Neural-network predictions (not calculations)

At the ML-r²SCAN+rVV10 level, Mn3SeS2 (No. 71) shows a Debye temperature of 370 K.
At the ML-DFT (r2SCAN) level, SbNi2Zn (Fm-3m) shows a Debye temperature of 234 K.
According to ML-DFT (r2SCAN), MnFeIn4 (No. 123) has a Debye temperature of 262 K.
According to ML-DFT (r2SCAN), Mg6Zr2N (No. 225) has a Debye temperature of 401 K.
At the ML-DFT (r2SCAN) level, HfMgIn2 (No. 148) shows a Debye temperature of 275 K.
According to ML-DFT (r2SCAN), Zr4AgGe2Ir (No. 65) has a Debye temperature of 302 K.
At the ML-r²SCAN+U level, RuPtSnO6 (No. 102) shows a Debye temperature of 501 K.
At the ML-DFT (r2SCAN) level, MgCo4In6 (No. 121) shows a Debye temperature of 284 K.
At the ML-DFT (r2SCAN) level, ZnPb2 (No. 63) shows a Debye temperature of 107 K.
According to ML-r²SCAN+U, Sr2(AsO4)(As2O7) (No. 2) has a Debye temperature of 324 K.
According to ML-DFT (r2SCAN), MgTi2Pd9 (No. 123) has a Debye temperature of 358 K.
At the ML-DFT (r2SCAN) level, VRu2Si4 (Immm) shows a Debye temperature of 590 K.
According to ML-DFT (r2SCAN), SrIrSi3 (No. 107) has a Debye temperature of 367 K.
At the ML-r²SCAN+U level, Fe2Ti4O9 (No. 165) shows a Debye temperature of 605 K.
At the ML-DFT (r2SCAN) level, La2NiPt3Zn4 (No. 115) shows a Debye temperature of 187 K.
At the ML-DFT (r2SCAN) level, Ca2NF (No. 148) shows a Debye temperature of 501 K.
At the ML-DFT (r2SCAN) level, BiB3Ru2O9 (No. 63) shows a Debye temperature of 541 K.
According to ML-DFT (r2SCAN), Ba4MnAs5 (No. 71) has a Debye temperature of 205 K.
According to ML-DFT (r2SCAN), Ni5Co3 (P4/mmm) has a Debye temperature of 514 K.
At the ML-DFT (r2SCAN) level, La2Fe3RhGe4 (No. 115) shows a Debye temperature of 330 K.
According to ML-DFT (r2SCAN), YInCl3F3 (No. 148) has a Debye temperature of 226 K.
At the ML-r²SCAN+rVV10 level, Ga4SnHgTe6S2 (No. 160) shows a Debye temperature of 171 K.
At the ML-DFT (r2SCAN) level, Yb14CuTe6Pd24 (No. 160) shows a Debye temperature of 214 K.
According to ML-DFT (r2SCAN), Hf3Ti3MnBi2 (No. 189) has a Debye temperature of 278 K.